Surrogate-model predictions

Formula; Functional; Remark; W_sep [J/m2]
tetragonal Hf3Ge2(100)/cubic Ge(100) junction; estimated r²SCAN+rVV10; this method failed a lab check: work of separation; 2.5
P-6m2 MoC(10-10) on Pm-3m YAg(110); estimated r²SCAN+rVV10; -; 3.4
cubic LaSe(100)/rutile-type IrO2(100) junction; estimated r²SCAN+rVV10; -; 3.4
P63/mmc AlTi4N3(0001) on Fm-3m Ba2MgWO6(111); estimated r²SCAN+rVV10; this method failed a lab check: work of separation; 1.9
MoSi2-type OsAl2(001)/orthorhombic GaO2H(100) junction; estimated r²SCAN+rVV10; -; 1.8
cubic Co2MnGa(110)/hexagonal Zr5Si3(10-10) junction; estimated r²SCAN+rVV10; -; 3.9
rhombohedral Ba2PCl(0001)/tetragonal La2O2Te(103) junction; estimated r²SCAN+rVV10; -; 0.4
cubic AuZn(100)/W5Si3-type V5Si3(100) junction; estimated r²SCAN+rVV10; -; 3.6
orthorhombic SrSn(001)/cubic LiBr(110) junction; estimated r²SCAN+rVV10; this method failed a lab check: work of separation; 0.4
tetragonal Zr5Te4(110)/cubic SiGe(110) junction; estimated r²SCAN+rVV10; this method failed a lab check: work of separation; 1.2
cubic ZrN(100)/rhombohedral RbHoO2(10-14) junction; estimated r²SCAN+rVV10; this method failed a lab check: work of separation; 1.4
orthorhombic PdSi(101)/cubic PbS(100) junction; estimated r²SCAN+rVV10; this method failed a lab check: work of separation; 1
B2 HoHg(111)/bcc Cs(110) junction; estimated r²SCAN+rVV10; -; 0.8
face-centered cubic Al(111)/trigonal V6C5(0001) junction; estimated r²SCAN+rVV10; -; 4.1
α-B6O(01-12)/rhombohedral Al2O3(11-23) junction; estimated r²SCAN+rVV10; -; 1.8
tetragonal NbPd3(101)/orthorhombic RuB2(100) junction; estimated r²SCAN+rVV10; -; 4.7
Pnma YCuS2(001) on I4/mmm Bi2O2Se(101); estimated r²SCAN+rVV10; -; 0.5
cubic PbS(111)/hexagonal Li3P(0001) junction; estimated r²SCAN+rVV10; -; 1.1
trigonal PtSe2(0001)/tetragonal CoPt(001) junction; estimated r²SCAN+rVV10; -; 1.9
monoclinic Ni5Ge3(100)/tetragonal Ti2N(110) junction; estimated r²SCAN+rVV10; -; 5
Pb(001) in contact with LaInO3(010) (orthorhombic perovskite type); estimated r²SCAN+rVV10; this method failed a lab check: a work of adhesion's change between two substrates; 1.8
P-Ti3AlC(110)/AlB2-type ThNi2(10-10) junction; estimated r²SCAN+rVV10; -; 5.4
β-CdUO4(010)/sillenite-type Bi12SiO20(100) junction; estimated r²SCAN+rVV10; -; 0.6
inverse perovskite Ti3AlN(100)/orthorhombic PbO(100) junction; estimated r²SCAN+rVV10; this method failed a lab check: work of separation; 0.7